{"compound": "interface between crystalline Mo₃PtN₄ and a-ZrO₂, with 2 O/nm² at the interface", "method": "ML-r²SCAN", "remark": "a learned potential made the glass; this method failed a lab check", "gate electrode EWF [eV]": 4.4}
{"compound": "Te₄O₉(0001)/CuGaSe₂(110) interface", "method": "ML-r²SCAN+rVV10 with HSE06 band edges", "valence-band offset (Te₄O₉ minus CuGaSe₂) [eV]": -2.5}